The (10-1) surface of NdSCl (space group P21/c) (from the bulk band edges) was studied in ML-r²SCAN+rVV10 (remark: 4f levels left out), where its ionization energy equals 6.1 eV.

Within ML-r²SCAN+rVV10, a (1 0 0)-oriented Al4Sb3P surface (space group P-43m, No. 215) (from the bulk band edges) is found to have an ionization energy of 5.4 eV.

a (1 0 6)-oriented Mg2SnS4 surface (space group Ama2, No. 40) (from the bulk band edges) was studied in ML-HSE06, where its ionization energy equals 7.2 eV.

a (2 0 -1)-oriented FeTi2NbO8 surface (space group C2/m, No. 12) (from the bulk band edges) was studied in ML-HSE06, where its ionization energy equals 8.5 eV.

a (0 1 0)-oriented BaNa2Hg2Bi2P4 surface (space group Pc, No. 7) (from the bulk band edges) was studied in ML-HSE06, where its ionization energy equals 4.0 eV.

Within ML-r2SCAN, a (1 0 -2)-oriented SrGaON surface (space group P2_1/c, No. 14) (from the bulk band edges) is found to have an ionization energy of 3.9 eV.

Within ML-r2SCAN, a (0 1 1)-oriented surface of Rb2YMoO4(PO4) (space group Ibca, No. 73) (from the bulk band edges) is found to have an ionization energy of 6.0 eV.

a (1 1 0)-oriented sodium orthoantimonate surface (space group I-43m, No. 217) (from the bulk band edges) was studied in ML-r2SCAN, where its ionization energy equals 4.7 eV.